| Crystal | Symmetry | System | Theory | Remark | Result |
|---|---|---|---|---|---|
| La2Hf3O9 | No. 165 | - | ML-r²SCAN | - | bulk elastic modulus 182 GPa |
| PbZr0.75Ti0.25O3/LaGa0.5Y0.5O3, pseudomorphic on Ca0.5Pb0.5Zr0.75Ti0.25O3(001) | - | - | an ML model of a dielectric-dependent hybrid with spin–orbit coupling | this method failed a lab check | valence band lineup (PbZr0.75Ti0.25O3 measured from LaGa0.5Y0.5O3) 0.97 eV |
| Sr(0001) [P63/mmc] on ScNiSb(110) [F-43m] | - | - | ML-r²SCAN+rVV10 with HSE06 band edges | this method failed a lab check | Schottky barrier to the conduction band 0.33 eV |
| Nb(110) on a C54-type TiSi2(111) substrate | - | - | ML-r²SCAN+rVV10 | this method failed a lab check | reversible work per unit area to separate the interface into two free surfaces 3.99 J/m2 |
| In0.625Al0.25Ga0.125As/Hg0.0625Cd0.9375S on GaAs(001) | - | - | ML-HSE06 with spin–orbit coupling | this method failed a lab check | valence band lineup (In0.625Al0.25Ga0.125As measured from Hg0.0625Cd0.9375S) 1.34 eV |
| melt-quenched amorphous (GeO2)0.646(Ta2O5)0.13(La2O3)0.112(PbO)0.112 | - | - | ML-r²SCAN with HSE06's shift | a learned potential made the glass; this method failed a lab check | predicted Tauc band gap 4.74 eV |
| Na(NH3)2NH2 | No. 20 | - | ML-HSE | - | high-frequency dielectric constant 2.35 |
| niobium(V) oxynitride (NbON) | No. 14 | H interstitial | ML-DD-RSH-CAM | further charges may be stable | ε(+/0) − E_v 2.81 eV |